The following values are all machine-learning estimates of the named functional's results, rather than calculations or measurements. Some random noise has been added.

Result for the F_Si–Pd_Ge pair in zincblende SiGe (alloy in an ordered configuration), estimated HSE level, pairing energy for neutral pair from neutral constituents (energy released on pairing): 2.0 eV.
At the estimated HSE level, the E$_{bind}$ (neutral defects, positive if bound) for a F–Mg defect pair (F$_{Ge}$–Mg$_{Ge}$) in zinc-blende SiGe (an ordered alloy) is 2.6 eV.
When the H_i defect at the interface of Si(111) with an overlayer of Ir (fcc) (remark: an idealized interface) is treated with estimated r²SCAN, the interface segregation energy (lowest-energy interface site minus semiconductor bulk site) is about -1.7 eV.
For reference, the estimated HSE binding energy (positive if they attract) (between neutral defects) for $\mathrm{Na_{i}}$-$\mathrm{Li_{Ge}}$ in zinc-blende Si$_{0.5}$Ge$_{0.5}$ (ordered arrangement of the alloy atoms) is about 2.17 eV.
The association energy for neutral defects (energy cost of separating the pair) obtained with estimated HSE for the complex formed by a copper atom occupying a silicon lattice site and an interstitial oxygen atom in zinc-blende Si0.5Ge0.5 (ordered alloy phase) is 1.0 eV.
This section concerns VGe2 on SiGe(110) with an extra N atom between lattice sites at the interface (remark: an idealized interface), whose solute segregation energy (energy with the dopant at its preferred interface site less that with it in the semiconductor) in estimated r²SCAN is -2.1 eV.
Modelling the Hf_i defect at the interface of Ge(110) with an overlayer of Zr5Ge3 (Mn5Si3 type) (remark: an idealized interface) with estimated r²SCAN, one finds that the segregation energy (best interface site versus semiconductor bulk, negative values favour pile-up) is -3.7 eV.
Our estimated r²SCAN+rVV10 estimate of the work of separation (relaxed, with the impurity staying on whichever surface gives the lower energy) for the Rh(111)/olivine-structured BeAl2O4(100) interface after the addition of H at a dose of 4.1e14 cm^-2 (remark: this method failed a lab check: a work of adhesion's change between two substrates) is 1.5 J m-2.
With estimated HSE, the E_b (neutral pair from neutral constituents, energy released on pairing) for O on Ge's site next to Zr on Ge's site in zinc-blende SiGe (F-43m, an ordered alloy) is 1.57 eV.
Within the estimated r²SCAN+rVV10 approximation, the work of separation (relaxed, with the impurity staying on whichever surface gives the lower energy) for ilmenite-structured MgTiO3(10-14) covered first with H at a coverage of 0.44 ML and then with Nb(110) (remark: this method failed a lab check: a work of adhesion's change between two substrates) takes the value 1.5 J m-2.
For a system consisting of a vacancy with two C on neighbouring lattice sites in diamond-cubic germanium with the B_i defect attached, the estimated HSE interstitial binding energy (relative to the existing neutral cluster and a distant neutral interstitial, positive if bound) is about 5.7 eV.
For reference, the estimated HSE binding energy (neutral defects, isolated defects minus complex) for the C–Hf complex (C_{Si}–Hfᵢ) in diamond cubic Si is 0.89 eV.
Evaluating the segregation energy (final minus initial energy as the dopant leaves the semiconductor interior for the best interface site) for one F atom in an interstitial position located at the Ge(110)/TiN (rock salt) boundary (remark: an idealized interface) with estimated r²SCAN gives about -2.0 eV.
For the C interstitial placed at the ZrNi2Si2-on-Si(001) interface (remark: an idealized interface), the segregation energy expected from estimated r²SCAN is -2.1 eV.
System: Zn on the Si sublattice where TaYO4 meets Si(001) (remark: an idealized interface; a learned potential made the glass); functional: estimated r²SCAN; minimum segregation energy (interface minus semiconductor interior, at the most favourable site): 0.01 eV.
Modelling a Na–Ti defect pair (Na(i)–Ti(i)) in theta-Al2O3 with estimated HSE, one finds that the pairing energy (neutral defects, energy cost of separating the pair) is about 1.1 eV.
For a system consisting of the phosphorus–lithium complex (P_Zn–Li_Zn) in cubic zinc monoselenide, the estimated HSE complex binding energy for neutral pair from neutral constituents (positive = bound) is 2.9 eV.
